V₁₂B₅Pd (Immm) was studied in ML-DFT-r2SCAN, where its enthalpy of formation equals -0.52 eV atom⁻¹. Within ML-r2SCAN+rVV10 with HSE06 band edges, V_Se in GaSb₃Se₆ (Cmc2₁) (remark: further charges may be stable) is found to have a transition level ε(+1/0) measured from the VBM of 0.84 eV. the TiS₂/single-layer ZrNCl contact was studied in ML-r2SCAN+rVV10, where its work of adhesion W_adh for rigid separation equals 0.23 J/m2. Within ML-r2SCAN+U+rVV10, NiMg₂K₃F₉ (P3̄m1) is found to have an effective mass (holes) of 14.5 mₑ. Within ML-DFT-r2SCAN, ZrO₂ with a Cd₃Nb overlayer (remark: a learned potential made the glass; this method failed a lab check) is found to have an effective work function of 3.87 eV. RhNi₄CrMnZr₂ (C2) was studied in ML-DFT-r2SCAN, where its predicted band gap equals 0.00 eV. Au₂K₅F₁₁ (P6̄m2) was studied in ML-DFT-r2SCAN, where its effective mass of electrons equals 5.0 mₑ. Within ML-r2SCAN+rVV10 with HSE06 band edges, P63/mmc BN(0001) on I4/mmm Sr3Ti2O7(001), fit 2 is found to have an Ev(BN) - Ev(Sr₃Ti₂O₇) of -1.91 eV.